# Machine-learning estimates for materials that may not exist (not first-principles results)

MgS/Al0.25Ga0.75As0.375P0.625 on AlAs0.8125P0.1875(110) by ML-HSE06 + spin-orbit coupling (remark: this method failed a lab check) -> hole barrier from the first layer into the second -2.3 eV
junction between GaSb and In0.0625Al0.9375As0.1875P0.8125, (001) orientation, at the in-plane lattice constant of InAs by ML-HSE06 + spin-orbit coupling (remark: this method failed a lab check) -> hole barrier from the first layer into the second 1.0 eV
AlAs0.75P0.25/In0.25Ga0.75As0.3125P0.6875 on AlAs0.75P0.25(001) by ML-HSE06 + spin-orbit coupling (remark: this method failed a lab check) -> hole barrier from the first layer into the second -0.4 eV
In0.8125Al0.1875As0.5P0.5/In0.0625Ga0.9375Sb on InAs(110) by ML-HSE06 + spin-orbit coupling (remark: this method failed a lab check) -> hole barrier from the first layer into the second -0.8 eV
junction between Cd0.25Mg0.75S0.375Se0.3125Te0.3125 and AlSb0.875P0.125, (001) orientation, at the in-plane lattice constant of InP by ML-HSE06 + spin-orbit coupling (remark: this method failed a lab check) -> hole barrier from the first layer into the second -1.4 eV
junction between In0.3125Ga0.6875As0.3125Sb0.6875 and AlAs0.125P0.375Sb0.5, (001) orientation, at the in-plane lattice constant of GaSb by ML-HSE06 + spin-orbit coupling (remark: this method failed a lab check) -> hole barrier from the first layer into the second 0.5 eV
junction between In0.75Ga0.25As0.4375P0.1875Sb0.375 and Al0.375In0.625As, (001) orientation, at the in-plane lattice constant of GaAs by ML-HSE06 + spin-orbit coupling (remark: this method failed a lab check) -> hole barrier from the first layer into the second 0.7 eV
junction between ZnO and Ga0.8125In0.1875N, (0001) orientation, at the in-plane lattice constant of Al0.1875Ga0.8125N by ML-HSE06 + spin-orbit coupling (remark: this method failed a lab check) -> hole barrier from the first layer into the second -0.1 eV
junction between Ge0.0625Si0.9375 and Ge0.25Si0.75, (110) orientation, at the in-plane lattice constant of Si0.875Sn0.125 by ML-HSE06 + spin-orbit coupling (remark: this method failed a lab check) -> hole barrier from the first layer into the second -0.1 eV
In0.5Ga0.5As0.5P0.5/In0.4375Ga0.5625As0.125Sb0.875 on In0.25Ga0.75As(001) by ML-HSE06 + spin-orbit coupling (remark: this method failed a lab check) -> hole barrier from the first layer into the second -1.2 eV
junction between Al0.625In0.375As and Al0.1875In0.8125As, (110) orientation, at the in-plane lattice constant of Zn0.0625Cd0.9375Se by ML-HSE06 + spin-orbit coupling (remark: this method failed a lab check) -> hole barrier from the first layer into the second -0.1 eV
junction between GaP0.0625As0.9375 and Ga0.6875In0.3125P, (001) orientation, at the in-plane lattice constant of InAs0.875P0.125 by ML-HSE06 + spin-orbit coupling (remark: this method failed a lab check) -> hole barrier from the first layer into the second 0.3 eV